Output of a DFT surrogate:

amorphous Al63Si27Hf10 oxynitride with 50% N by ML-r2SCAN with HSE06's shift (remark: a learned potential made the glass; this method failed a lab check) → predicted band gap energy by the Tauc method 4.35 eV
amorphous Se60Al28Y12 oxynitride with 18% N by ML-DFT (r2SCAN) (remark: a learned potential made the glass) → predicted band gap Eg including band-tail states 2.76 eV
NbInO₃ (space group Pbca), (021) surface plane, from the bulk band edges by ML-hybrid DFT (HSE06) → ionisation energy 5.39 eV
Mg₃P₂O₈(011) covered by V₂C(010) by ML-r2SCAN+rVV10 (remark: this method failed a lab check) → work of separation 1.21 J/m²